film of Cmcm InI(001) on F-43m GaN(110) | ML-r2SCAN+rVV10 with HSE06 band edges | valence band lineup (InI measured from GaN) 1.5 eV